{"formula": "Al4 Co5 Ir1", "sg": "P4/mmm, #123", "case": "(110) face", "xc": "ML-RPBE", "adsorption energy of O by RPBE [eV]": -0.37}
{"formula": "Co3 Ge1 Mo3 P2", "sg": "P-62m, #189", "case": "(11-21) face", "xc": "an ML model of the study of adsorption in HSE06 (starting from r2SCAN's structures)", "adsorption energy of H by HSE06 [eV]": -1.02}